Within ML-r2SCAN, MgPt5 in P6/mmm (remark: without LO-TO splitting) is found to have a highest optical phonon frequency at Γ of 241 cm-1. Within ML-r2SCAN, Mg3W2O9 in C2/c (remark: without LO-TO splitting) is found to have a highest optical phonon frequency at Γ of 945 cm-1. Within ML-r2SCAN, CsHgPS4 in I-4 (remark: without LO-TO splitting) is found to have a highest optical phonon frequency at Γ of 564 cm-1. Within ML-r2SCAN, C<sub>12</sub>H<sub>12</sub>CoN<sub>10</sub>O<sub>2</sub> in Aea2, no. 41 (remark: without LO-TO splitting) is found to have a highest optical phonon frequency at Γ of 3393 cm-1. Sr<sub>3</sub>GeO<sub>4</sub> in Pa-3, no. 205 was studied in ML-r2SCAN (remark: without LO-TO splitting), where its highest optical phonon frequency at Γ equals 658 cm-1. Gd(SeO4)F in Pnma was studied in ML-r2SCAN (remark: without LO-TO splitting), where its highest optical phonon frequency at Γ equals 975 cm-1. Within ML-r2SCAN+U, Rb<sub>2</sub>Na<sub>4</sub>Mg<sub>2</sub>O<sub>5</sub> in P1, no. 1 (remark: without LO-TO splitting) is found to have a highest optical phonon frequency at Γ of 590 cm-1. Within ML-r2SCAN, Y<sub>3</sub>ScCr<sub>3</sub>SbS<sub>12</sub> in P2<sub>1</sub>, no. 4 (remark: without LO-TO splitting) is found to have a highest optical phonon frequency at Γ of 379 cm-1. Within ML-r2SCAN+U, V<sub>2</sub>WO<sub>6</sub> in C2/c, no. 15 (remark: without LO-TO splitting) is found to have a highest optical phonon frequency at Γ of 859 cm-1. Within ML-r2SCAN+rVV10, Nd3AgGeSe7 in #173 (remark: without LO-TO splitting) is found to have a highest optical phonon frequency at Γ of 301 cm-1. BiScO<sub>4</sub> in P2/c, no. 13 was studied in ML-r2SCANh (remark: without LO-TO splitting), where its highest optical phonon frequency at Γ equals 692 cm-1. U<sub>3</sub>AgP<sub>7</sub>Pb<sub>6</sub>O<sub>33</sub> in P-1, no. 2 was studied in ML-HSE06 (remark: without LO-TO splitting), where its highest optical phonon frequency at Γ equals 1186 cm-1.